* Ga-terminated Ti2GaC(0001) (211 MAX structure) with an In(101) overlayer: ML-r²SCAN+rVV10 (remark: this method failed a lab check) work of separation 1.55 J/m²